Approximate values: calculated results with some random noise added.

We consider vacancy-mediated Zn diffusion on the Al sublattice in zinc-blende aluminum arsenide (q = -4) (remark: The guest and the vacancy have formal charges of one sign, so they may repel, and be kept together only by the definition), for which the approximate hybrid DFT (HSE06) energy at the top of the highest solute-atom jump is about 1.34 eV.
Approximate r2SCAN+rVV10 with HSE06 band edges predicts the conduction band step from LaOS to Na2O for Fm-3m Na2O(110) on Cmce LaOS(201) to be 0.24 eV.
The approximate DFT (r2SCAN) result for the E_seg (from bulk Si) of Na as an interstitial at the interface of Si on Si0.75Ge0.25(001) (0.83×10¹⁴ per cm²) (remark: the alloy is an ordered stand-in) is -0.10 eV.
Within approximate hybrid DFT (HSE06), the conduction band step from GaAs to AlAs for the AlAs/GaAs(001) heterojunction comes to about 0.1 eV.
Property: hole injection barrier; system: ZrNi on AlGaN2(0001) (remark: this method failed its lab check); approximate r2SCAN with HSE06 band edges value: about 2.90 eV.
[approximate r2SCAN+rVV10 with HSE06 band edges] The electron injection barrier for the interface between TiN(001) and Zr-terminated SrZrO3(010) (orthorhombic perovskite structure) is about 1.0 eV.
In the case of B substituting for Ge in plane 3 (site 3, 2 Ge and 2 Si neighbors) at the a-Ti0.62(Si,Ge)0.38/Si0.5Ge0.5 interface, sample 1, the change in electron Schottky barrier height from approximate HSE06 (Ansatz, unrelaxed, k points: 2) is about 0.53 eV.
The approximate HSE06+SOC number for the valence band step from Mg0.0625Zn0.9375O to Cd0.125Zn0.875O of Cd0.125Zn0.875O/Mg0.0625Zn0.9375O on Cd0.125Zn0.875O(0001) (remark: this method failed a lab check: barrier for holes) is 0.03 eV.
We consider a defect pair of Al incorporated on the Hf sublattice and N incorporated on the O sublattice in ordered Hf0.5Zr0.5O2 (Pc, #7, alloy in an ordered configuration), for which the approximate hybrid DFT (HSE06) metastable (2-/-) charge transition level above the VBM is 2.9 eV.
